Rough figures, taken from calculations and perturbed at random

The Si-on-Hf substitution and the Si_Hf substitutional defect side by side in monoclinic HfO2 (P21/c) was studied in approximate HSE06, where its association energy for Si_Hf(0) + Si_Hf(+1) → Si_Hf–Si_Hf(+1) equals 0.82 eV.
Within approximate HSE06, a vacancy of O next to a vacancy of O in corundum (Al2O3) is found to have a binding energy of the pair in charge state +4 of -0.82 eV.